Estimated by a model fitted to DFT

{"compound": "cubic ZrC (100)/cubic PtIn2 (111)", "method": "ML-r²SCAN+rVV10", "work of separation [J/m²]": 1.37}